Crystal  Symmetry  Theory  Result
RbNa2Be6(BO3)5  C2, no. 5  ML-r²SCAN  Fröhlich coupling constant α for electrons 3.44
Fe11Ge3Pd6C3  I4/mcm, no. 140  ML-r²SCAN  root-mean-square Fermi velocity 2.17 ×10⁵ m/s